Machine-learning estimates, not calculations

ML-r²SCAN+rVV10 predicts that P21/c Ca3WO6(001) on P63mc InN(10-10) has a work of separation W_sep of 1.55 J/m^2.
ML-r²SCAN+rVV10 predicts that Pnnm FeP2(101) on F-43m AlP(100) has a work of separation W_sep of 2.03 J/m^2.
ML-r²SCAN+rVV10 gives Pm-3n V3Ge(100) on P41212 Ti5Si4(001) a work of separation W_sep of 4.99 J/m^2.
ML-r²SCAN+rVV10 gives P21/c arsenic trisulfide (010) on R3m cesium germanium iodide (11-20) a work of separation W_sep of 0.19 J/m^2.
ML-r²SCAN+rVV10 gives F-43m InAs(110) on I4/mmm Ba2ZrO4(110) a work of separation W_sep of 0.58 J/m^2.
ML-r²SCAN+rVV10 predicts that Fm-3m titanium nitride (100) on Pm-3m LaPd3 (111) has a work of separation W_sep of 1.69 J/m^2.
ML-r²SCAN+rVV10 predicts that R32 Ni3Se2(11-20) on Pm-3m LaPd3(111) has a work of separation W_sep of 2.76 J/m^2.
ML-r²SCAN+rVV10 predicts that P-62m tantalum nitride (11-20) on I4/mcm pentatungsten trisilicide (110) has a work of separation W_sep of 2.98 J/m^2.
ML-r²SCAN+rVV10 predicts that P63/mmc ruthenium (10-11) on R-3c titanium(III) oxide (0001) has a work of separation W_sep of 2.78 J/m^2.
ML-r²SCAN+rVV10 gives Pmmn Cu3Al (001) on P6/mmm CoSn (10-10) a work of separation W_sep of 3.38 J/m^2.
ML-r²SCAN+rVV10 gives I-4 trinickel phosphide (110) on P63/mmc AuSn (0001) a work of separation W_sep of 2.06 J/m^2.
ML-r²SCAN+rVV10 predicts that Pm-3m ZrRu (110) on Fm-3m zirconium carbide (100) has a work of separation W_sep of 2.83 J/m^2.
ML-r²SCAN+rVV10 gives I4/mcm dinickel boride (101) on Pnma trinickel boride (001) a work of separation W_sep of 5.05 J/m^2.
ML-r²SCAN+rVV10 gives Ru(0001) on Al-ended V2AlC(0001) (211 MAX structure) (remark: this method has passed no lab check, and failed one on pairs that react) a work of separation W_sep of 4.79 J/m^2.
ML-r²SCAN+rVV10 predicts that Ta-terminated aluminium diboride-type tantalum diboride (0001) with a scandium (0001) overlayer (remark: this method has passed no lab check, and failed one on pairs that react) has a work of separation W_sep of 3.7 J/m^2.
ML-r²SCAN+rVV10 gives Fm-3m platinum (111) on C2/m HgCdO2 (11-1) (remark: this method failed a lab check: work of separation) a work of separation W_sep of 1.64 J/m^2.
ML-r²SCAN+rVV10 gives P2/c LuTaO4(010) on F-43m ZnS(111)A a work of separation W_sep of 0.41 J/m^2.
ML-r²SCAN+rVV10 gives Pm-3m VRh3(111) on Fm-3m Yb(111) a work of separation W_sep of 3.22 J/m^2.
ML-r²SCAN+rVV10 gives Fm-3m zirconium carbide (100) on I-4 CZTS (001) (remark: this method failed a lab check: work of separation) a work of separation W_sep of 1.45 J/m^2.
ML-r²SCAN+rVV10 gives ζ-Fe2N-type divanadium carbide (111) with a barium (110) overlayer (remark: this method has passed no lab check, and failed one on pairs that react) a work of separation W_sep of 1.85 J/m^2.
ML-r²SCAN+rVV10 predicts that P63/mmc carbon (0001) on Fd-3m LaPt2 (111) has a work of separation W_sep of 0.79 J/m^2.
ML-r²SCAN+rVV10 gives Im-3m Na(100) on R-3m KTbS2(10-14) (remark: this method failed a lab check: work of separation) a work of separation W_sep of 0.64 J/m^2.
ML-r²SCAN+rVV10 gives Pm-3n V3Ge(111) on Pm-3m TmAu(100) a work of separation W_sep of 3.32 J/m^2.
ML-r²SCAN+rVV10 gives I4/mcm Mo5Ge3 (100) on I4/m Nb4N5 (100) a work of separation W_sep of 2.02 J/m^2.